Estimated by a model fitted to DFT

Compound	Space group	System	Theory	Remark	Result
monoclinic ZrO2	P21/c	Mn on Zr's site next to a vacancy of O	surrogate HSE06	-	complex binding energy (energy cost of separating the pair) for Mn_Zr^-2 + V_O^0 ⇌ (Mn_Zr-V_O)^-2 0.48 eV
monoclinic HfO2	P21/c	interstitial Be next to interstitial O	ML-predicted HSE06	shallow levels aren't counted	charge-state transition level (+2/+3) referenced to the VBM 0.33 eV
Si	-	germanium-vacancy complex (V_Si–Ge_Si)	ML-predicted HSE06	shallow levels aren't counted	charge-state transition level (0/+1) referenced to the VBM 0.21 eV
β-Ga2O3	-	yttrium–germanium complex (Y_Ga–Ge_Ga)	estimated HSE06	-	complex binding energy (energy cost of separating the pair) for Ge_Ga^+1 + Y_Ga^0 ⇌ (Ge_Ga-Y_Ga)^+1 0.05 eV
4H-SiC	P63mc	B on C's site next to Ga on C's site	estimated HSE06	-	complex binding energy (energy cost of separating the pair) for B_C^0 + Ga_C^+2 ⇌ (B_C-Ga_C)^+2 1.22 eV
AlN	-	carbon–tungsten complex (C_i–W_Al)	ML-predicted HSE06	-	complex binding energy (energy cost of separating the pair) for W_Al^+1 + C_i^-1 ⇌ (W_Al-C_i)^0 3.03 eV
alpha-quartz SiO2	-	nitrogen–copper complex (N_i–Cu_i)	ML-HSE06	-	complex binding energy (energy cost of separating the pair) for Cu_i^+2 + N_i^+1 ⇌ (Cu_i-N_i)^+3 -1.8 eV
α-Al2O3	R-3c	phosphorus–arsenic complex (P_Al–As_Al)	ML-estimated HSE06	shallow levels aren't counted	charge-state transition level (-2/0) referenced to the VBM 5.86 eV
sinoite (Si2N2O)	-	lithium–hafnium complex (Li_i–Hf_Si)	surrogate HSE06	-	complex binding energy (energy cost of separating the pair) for Hf_Si^0 + Li_i^+1 ⇌ (Hf_Si-Li_i)^+1 0.34 eV
ZnO	-	oxygen–fluorine complex (O_i–F_O)	surrogate HSE06	-	complex binding energy (energy cost of separating the pair) for neutral pair from neutral constituents 0.17 eV